Estimated by a model fitted to DFT

crystal  space group  system  functional  remark  result
m-HfO2  -  complex formed by a La-for-Hf substitution and a Hf monovacancy (La_Hf–V_Hf)  ML-predicted HSE  shallow levels aren't counted  (3−/5−) defect level above the top of the valence band 2.56 eV
quartz (SiO2)  #154  complex formed by a Mg-for-Si substitution and a Cu interstitial defect (Mg_Si–Cu_i)  ML-HSE  shallow levels aren't counted  (0/−) defect level above the top of the valence band 2.83 eV
monoclinic ZrO2  P21/c  Ba on Zr's site next to Si on O's site  ML-predicted HSE  shallow levels aren't counted  (3−/4−) defect level above the top of the valence band 4.14 eV
rhombohedral LaAlO3  -  complex formed by a Re-for-La substitution and a Sc-for-Al substitution (Re_La–Sc_Al)  ML-HSE  shallow levels aren't counted  (−/2−) defect level above the top of the valence band 5.03 eV